Estimates, from a fitted model

Columns: ML-estimated direct gap [electron volts]; ML-estimated band-gap energy [electron volts]; ML-estimated energy of formation [eV/atom]; ML-estimated hardness [gigapascals]; ML-estimated thermal conductivity [W/(m K)]
GdCrSe₃: 0.67 0.60 -1.39 3.23 1.50
ZrNF (R-3m): 3.75 3.1 -2.81 11.6 6.8
Te0.87Se0.13: 0.58 0.51 -0.03 0.83 1.34
GdGe₃N₅: 3.81 3.2 -0.59 12.6 8.2
SrSm2O4: 5.21 5.0 -3.58 6.3 2.03
Sr2Pr3ZnAs2P3: 0.97 0.9 -1.38 4.13 1.26
Ba₀.₁Ca₀.₉S: 4.71 4.3 -2.46 2.82 6.3
RuRhI6: 0.62 1.0 -0.28 1.44 0.91
Rb₂CdC₂ (P-3m1, trigonal): 3.19 3.0 0.13 1.83 1.83
Cu₀.₇₉Ag₀.₂₁In₅S₈: 1.66 1.4 -0.69 2.83 2.67
KSr8GaC6N4: 2.34 1.9 -0.55 3.80 1.73
Cs₅Fe₅S₁₄ (Cmcm, orthorhombic): 1.36 1.1 -0.88 1.43 1.84
Al0.92B0.1In1.96Ga1.02P4: 2.27 2.1 -0.45 6.2 6.8
O21P6S2: 7.79 7.8 -2.04 3.55 2.80
SnS₀.₈₉Se₀.₁₁: 1.22 1.1 -0.50 0.72 1.03
Sn₀.₉Co₀.₁O: 1.96 1.7 -1.41 2.92 2.58